Surrogate-model predictions for possibly hypothetical materials (not calculations).

Calculations on the (0001) surface of RbTa2Bi2S8 (R-3m) with ML-RPBE yield an O adsorption energy (RPBE) of 1.62 eV.
Calculations on orthorhombic Sr3Ni6Sb2P4(110) (No. 71) with an ML model of the study of adsorption in HSE06 (starting from r²SCAN's structures) yield an O adsorption energy (HSE06) of -0.39 eV.
Calculations on hexagonal LaSb2Pt3(10-12) (No. 191) with ML-BEEF-vdW, on RPBE's structures yield a BEEF-vdW hydrogen adsorption energy E_ads of -0.15 eV.
Calculations on rhombohedral Sc2BeGa3(10-11) (No. 166) with ML-RPBE yield an O adsorption energy (RPBE) of -1.76 eV.
With ML-RPBE, we obtain for hexagonal Pr2Ni12Ge7(10-10) (No. 174) a H adsorption energy (RPBE) of -0.55 eV.
With ML-RPBE, we obtain for tetragonal MgY14Sn(101) (No. 123) a H adsorption energy (RPBE) of -0.98 eV.
With an ML model of the study of adsorption in HSE06+D4 (starting from r²SCAN's structures), we obtain for orthorhombic Si2Ni6PdRuRh6(010) (No. 38) an E_ads of CO (HSE06+D4) of -2.22 eV.
Calculations on orthorhombic Mg4PdSn2(010) (No. 65) with ML-r²SCAN yield a Cl adsorption energy (r2SCAN) of -1.92 eV.